Ga2RuYb (space group #62) / ML-r²SCAN / largest principal plasma frequency: 1.72 eV
NbCrSi (space group P-62m) / ML-r²SCAN / largest principal plasma frequency: 2.52 eV
Np4BiTe3 (space group #59) / ML-r²SCAN+rVV10 / largest principal plasma frequency: 2.59 eV
PdCa2F3Ge4 (space group #99) / ML-r²SCAN / largest principal plasma frequency: 5.13 eV